## Pb5O8(001) in C2/m
ML-r²SCAN results
surface energy σ: 0.5 J m⁻²

## CdGeSbP(011) in I212121
ML-r2SCAN+rVV10 results
surface energy σ: 0.7 J m⁻²

## Fe2TlNa3O6(001) in C2/m
ML-r²SCAN results
surface energy σ: 0.9 J m⁻²

## Ru3GaTi4(210) in P4/mmm
ML-r²SCAN results
surface energy σ: 2.5 J m⁻²

## Au4GdB(10-13) in P6/mmm
ML-r²SCAN results
surface energy σ: 1.0 J m⁻²

## ScAg2 in I4/mmm, (110) surface
ML-r2SCAN+rVV10 results
surface energy σ: 1.4 J m⁻²

## BeZn2Se3(010) in Imm2
ML-r2SCAN+rVV10 results
surface energy σ: 0.6 J m⁻²

## Ni2GeI6(10-11) in R3m
ML-r2SCAN+rVV10 results
surface energy σ: 0.2 J m⁻²